Surrogate-model predictions:

Crystal  Theory  Remark  Result
SrTi0.75Sn0.25O3/Ca0.5Ba0.5GeO3 on PbTiO3(001)  an ML model of a dielectric-dependent hybrid + SOC  this method failed a lab check  valence band offset of SrSn0.25Ti0.75O3 with respect to Ba0.5Ca0.5GeO3 -0.11 eV
β-Ga1.25Al0.75O3/β-Ga0.75Al1.25O3 on β-Al0.5Ga1.5O3(−201)  an ML model of a dielectric-dependent hybrid + SOC  this method failed a lab check  valence band offset of β-Al0.75Ga1.25O3 with respect to β-Al1.25Ga0.75O3 0.17 eV
Ba0.5Sr0.5Ti0.5Ge0.5O3/NaTaO3 on NaTaO3(001)  an ML model of a dielectric-dependent hybrid + SOC  this method failed a lab check  valence band offset of Ba0.5Sr0.5Ti0.5Ge0.5O3 with respect to NaTaO3 0.50 eV
BaTiO3/Ba0.5Sr0.5Hf0.25Ti0.75O3 on PbTiO3(001)  an ML model of a dielectric-dependent hybrid + SOC  this method failed a lab check  valence band offset of BaTiO3 with respect to Ba0.5Sr0.5Hf0.25Ti0.75O3 0.32 eV
β-AlGa0.5In0.5O3/β-Ga1.25Al0.75O3 on β-In0.5Ga1.5O3(−201)  an ML model of a dielectric-dependent hybrid + SOC  this method failed a lab check  valence band offset of β-AlIn0.5Ga0.5O3 with respect to β-Al0.75Ga1.25O3 0.13 eV
KNbO3/PbTi0.5Zr0.5O3 on LaScO3(001)  an ML model of a dielectric-dependent hybrid + SOC  this method failed a lab check  valence band offset of KNbO3 with respect to PbZr0.5Ti0.5O3 -0.69 eV
Pb0.5Ca0.5SnO3/CaTi0.25Zr0.75O3 on SrTiO3(001)  an ML model of a dielectric-dependent hybrid + SOC  this method failed a lab check  valence band offset of Ca0.5Pb0.5SnO3 with respect to CaZr0.75Ti0.25O3 1.20 eV
β-Ga0.75Al1.25O3/β-Ga1.5Al0.5O3 on β-AlGaO3(−201)  an ML model of a dielectric-dependent hybrid + SOC  this method failed a lab check  valence band offset of β-Al1.25Ga0.75O3 with respect to β-Al0.5Ga1.5O3 -0.27 eV
SrGeO3/Bi0.5Y0.5ScO3 on K0.5Ag0.5Ta0.75Sb0.25O3(001)  an ML model of a dielectric-dependent hybrid + SOC  this method failed a lab check  valence band offset of SrGeO3 with respect to Y0.5Bi0.5ScO3 -0.84 eV
SrHfO3/SrSn0.25Hf0.75O3 on SrTiO3(001)  an ML model of a dielectric-dependent hybrid + SOC  this method failed a lab check  valence band offset of SrHfO3 with respect to SrHf0.75Sn0.25O3 0.16 eV
Y0.5La0.5ScO3/Pb0.5Sr0.5HfO3 on La0.5Bi0.5Ga0.25Sc0.75O3(001)  an ML model of a dielectric-dependent hybrid + SOC  this method failed a lab check  valence band offset of La0.5Y0.5ScO3 with respect to Sr0.5Pb0.5HfO3 -0.74 eV
BaTi0.25Zr0.75O3/LaScO3 on LaScO3(001)  an ML model of a dielectric-dependent hybrid + SOC  this method failed a lab check  valence band offset of BaZr0.75Ti0.25O3 with respect to LaScO3 -0.14 eV
BiLu0.25Al0.75O3/Ca0.5Ba0.5HfO3 on SrHfO3(001)  an ML model of a dielectric-dependent hybrid + SOC  this method failed a lab check  valence band offset of BiAl0.75Lu0.25O3 with respect to Ba0.5Ca0.5HfO3 0.91 eV
β-Ga0.75Al1.25O3/β-Ga1.25Al0.75O3 on β-Ga2O3(001)  an ML model of a dielectric-dependent hybrid + SOC  this method failed a lab check  valence band offset of β-Al1.25Ga0.75O3 with respect to β-Al0.75Ga1.25O3 -0.14 eV
KNb0.5Ta0.5O3/NaTaO3 on KTaO3(001)  an ML model of a dielectric-dependent hybrid + SOC  this method failed a lab check  valence band offset of KTa0.5Nb0.5O3 with respect to NaTaO3 0.10 eV
β-In0.25Al0.75GaO3/β-AlGaO3 on β-AlIn0.5Ga0.5O3(−201)  an ML model of a dielectric-dependent hybrid + SOC  this method failed a lab check  valence band offset of β-Al0.75In0.25GaO3 with respect to β-AlGaO3 0.19 eV